Estimated by a model fitted to DFT

ferroelectric orthorhombic hafnia, $\mathrm{F_{O}}$-$\mathrm{Mn_{i}}$ associate
functional: ML-HSE
E$_{bind}$ for ($\mathrm{F_{O}}$-$\mathrm{Mn_{i}}$)$^{2-}$ formed from $\mathrm{F_{O}}^{-}$ + $\mathrm{Mn_{i}}^{-}$ (positive if bound): 0.88 eV

beta-gallium(III) oxide [C2/m, #12], $\mathrm{Hf_{Ga}}$-$\mathrm{Mo_{Ga}}$ associate
functional: ML-estimated HSE
E$_{bind}$ for ($\mathrm{Hf_{Ga}}$-$\mathrm{Mo_{Ga}}$)$^{3+}$ formed from $\mathrm{Hf_{Ga}}^{+}$ + $\mathrm{Mo_{Ga}}^{2+}$ (positive if bound): -0.69 eV

3C-silicon carbide, $\mathrm{O_{Si}}$-$\mathrm{N_{i}}$ associate
functional: estimated HSE
E$_{bind}$ for neutral defects (positive if bound): 2.08 eV

zinc-blende ZnSe [F-43m], Na on Zn's site next to W on Zn's site
functional: estimated HSE
E$_{bind}$ for E$_{F}$ at the CBM (positive if bound): -0.01 eV

θ-Al2O3 [C2/m], Mg on Al's site next to interstitial Ni
functional: ML-HSE
E$_{bind}$ for neutral defects (positive if bound): 4.03 eV

m-zirconium dioxide, $\mathrm{Mo_{Zr}}$-$\mathrm{H_{i}}$ associate
functional: surrogate HSE
E$_{bind}$ for ($\mathrm{Mo_{Zr}}$-$\mathrm{H_{i}}$)$^{2+}$ formed from $\mathrm{Mo_{Zr}}^{+}$ + $\mathrm{H_{i}}^{+}$ (positive if bound): -0.09 eV

wurtzite gallium nitride [P6$_{3}$mc, #186], $\mathrm{F_{i}}$-$\mathrm{Ga_{i}}$ associate
functional: surrogate HSE
E$_{bind}$ for E$_{F}$ at midgap (positive if bound): 2.25 eV

w-aluminum nitride, $\mathrm{Al_{N}}$-$\mathrm{Mg_{Al}}$ associate
functional: ML-HSE
E$_{bind}$ for neutral defects (positive if bound): 3.32 eV